Surrogate-model predictions

Q: What does ML-predicted HSE06 give for the Ba_Hf-Cr_i complex in m-HfO2?
A: The complex binding energy, Ba_Hf(-2) + Cr_i(0) → Ba_Hf–Cr_i(-2) is 0.43 eV.